Surrogate-model predictions

Task: estimate the ML-predicted HSE06 result for a F_i interstitial beside a Be atom at an interstitial site in diamond-cubic Ge (Fd-3m).
Answer: charge-conserving binding energy for Be_i(0) + F_i(-1) → Be_i–F_i(-1) 0.47 eV

Task: estimate the ML-HSE06 result for Be on Hf's site next to a vacancy of O in m-HfO2.
Answer: complex binding energy, Be_Hf(-2) + v_O(+1) → Be_Hf–v_O(-1) 1.27 eV

Task: estimate the ML-HSE06 result for Na on In's site next to a vacancy of O in bixbyite In2O3.
Answer: energy lowering upon pairing, Na_In(0) + v_O(+2) → Na_In–v_O(+2) 0.91 eV

Q: What does estimated HSE06 give for Sn substituting for Zr and S at a site normally held by O on neighbouring sites in monoclinic ZrO2 (P21/c)?
A: The equilibrium binding energy at the host's own trapped hole's level is 0.16 eV.

Task: estimate the ML-predicted HSE06 result for the first-neighbour pair formed by the S-on-O substitution and the Nb_Al substitutional defect in θ-Al2O3.
Answer: defect-pair binding energy for Nb_Al(+2) + S_O(+2) → Nb_Al–S_O(+4) -1.39 eV

Q: What does ML-predicted HSE06 give for the H interstitial and La at a site normally held by Ge on neighbouring sites in zinc-blende SiGe (F-43m) (an ordered alloy)?
A: The binding energy in the neutral charge state is 1.43 eV.

Q: What does ML-estimated HSE06 give for a single Mn interstitial adjacent to a single Br atom replacing N in wurtzite GaN (P63mc)?
A: The pair binding energy (Br_N(+2) + Mn_i(0) → Br_N–Mn_i(+2)) is -0.02 eV.

Task: estimate the ML-HSE06 result for one B atom in place of a host Ga atom directly beside the Fe_i defect in zinc-blende GaAs.
Answer: binding energy (positive if they attract) (B_Ga(0) + Fe_i(0) → B_Ga–Fe_i(0)) 0.12 eV

Q: What does ML-predicted HSE06 give for the Cl_O-F_i pair in anatase TiO2?
A: The pair binding energy for a Fermi level at mid-gap is 0.37 eV.

Task: estimate the estimated HSE06 result for Li on Hf's site next to a vacancy of Hf in HfZrO4 (Pc) (an ordered alloy).
Answer: binding energy for E_F pinned at the conduction band's bottom -1.26 eV

Task: estimate the ML-HSE06 result for the F_C-K_i complex in 4H-SiC.
Answer: charge-conserving binding energy for F_C(-1) + K_i(+1) → F_C–K_i(0) 1.92 eV

Q: What does ML-HSE06 give for interstitial Cl as a nearest neighbour of C occupying one O site in rutile GeO2?
A: The binding energy of the +7 complex is -0.73 eV.

Task: estimate the surrogate HSE06 result for the 1NN complex of In occupying one Ga site with a single Mg atom replacing In in In0.5Ga0.5As, with In and Ga in alternate (001) planes (the real alloy is mostly random).
Answer: equilibrium binding energy at the conduction band's bottom -0.02 eV

Q: What does ML-HSE06 give for the V_N defect paired with In on the B sublattice at nearest-neighbour distance in h-BN?
A: The binding energy (positive if they attract) (between neutral defects) is 4.24 eV.

Q: What does ML-estimated HSE06 give for a missing As atom paired with a vacant As site in zinc-blende AlAs (F-43m)?
A: The equilibrium binding energy at the valence band's top is -0.99 eV.

Task: estimate the estimated HSE06 result for S on O's site next to Sr on In's site in crystalline InGaZnO4, with Ga and Zn ordered in rows.
Answer: complex binding energy with E_F at the valence band's top 1.5 eV

Task: estimate the estimated HSE06 result for a nearest-neighbor pair of interstitial hydrogen and yttrium on the silicon site in quartz (SiO2) (P3221).
Answer: binding energy (positive if they attract) (Y_Si(-1) + H_i(+1) → Y_Si–H_i(0)) 2.27 eV

Task: estimate the ML-estimated HSE06 result for the 1NN complex of the As-on-O substitution with substitutional La on the Si site in zircon (ZrSiO4).
Answer: binding energy (positive if they attract) (As_O(+3) + La_Si(-1) → As_O–La_Si(+2)) 3.18 eV

Task: estimate the ML-HSE06 result for substitutional boron on the silicon sublattice paired with carbon substituting for nitrogen in beta-Si3N4.
Answer: fixed-charge binding energy (q = 0) 1.58 eV

Task: estimate the ML-estimated HSE06 result for a vacancy of F next to interstitial K in CaF2 (Fm-3m).
Answer: charge-neutral pair binding energy 2.26 eV

Task: estimate the ML-estimated HSE06 result for a complex of an Ag_Zn substitution and a missing zinc atom in wurtzite ZnO (P63mc).
Answer: binding energy, neutral complex from neutral partners 0.8 eV

Task: estimate the surrogate HSE06 result for a complex of substitutional Ge on the W site and the C_Se substitutional defect at nearest-neighbour separation in 2H-WSe2.
Answer: equilibrium binding energy at the valence band's top 0.19 eV

Task: estimate the ML-predicted HSE06 result for B on Be's site next to La on Be's site in wurtzite BeO.
Answer: pair binding energy at total charge -3 3.48 eV

Q: What does estimated HSE06 give for the nearest-neighbour pair of one W atom in place of a host In atom and Ga occupying one P site in ZB InP?
A: The complex binding energy for total charge -1 is 1.51 eV.